Ba2InV2O8(ONa) in C2/c, no. 15, at a temperature of 300 K by ML-r²SCAN+U => isotopically pure lattice thermal conductivity 1.28 W/(m K)